Approximate values from a learned model for known or invented materials (not calculations)

ZrSr₄P₅ (space group P6₃/mmc) by ML-GGA-PBEsol → Young's modulus E 79 GPa